Task: estimate the ML-r2SCAN+rVV10 result for C2H8Cl4O3 (space group P21/c, #14).
Answer: energy separation to the next conduction band 0.02 eV

Task: estimate the ML-r2SCAN+rVV10 result for Ge26H26Br2O2P2 (space group P-1, #2).
Answer: energy separation to the next conduction band 0.19 eV

Task: estimate the ML-r2SCAN+rVV10 result for NaRbAu2O2 (space group Amm2, #38).
Answer: energy separation to the next conduction band 0.80 eV

Q: What does ML-r2SCAN+rVV10 give for HgLuSI (space group P3m1, #156)?
A: The energy separation to the next conduction band is 1.31 eV.